A fitted model's guesses for real and hypothetical materials (not calculations):

ML-HSE06 hybrid DFT run on Mg4Te3S in Pmn21, Pd on Te's site (remark: further charges may be stable) finished: acceptor level (0/1-) above E_v = 1.78 eV
ML-r2SCAN meta-GGA run on NdZn2O2(AsO4) in P1 finished: electronic contribution to the dielectric constant from r2SCAN = 3.62
ML-r2SCAN meta-GGA run on Ac2EuAgO6 in P-6m2 finished: static dielectric constant κ = 16.6
ML-r2SCAN meta-GGA run on La6InGe2 in P42/nmc finished: free-carrier plasma frequency = 1.71 eV